Predictions of a model fitted to DFT for known or invented materials (not simulated directly)

[ML-r2SCAN+rVV10] a-Sn3As49Te48 (remark: a learned potential made the glass): formation energy = 0.11 eV/atom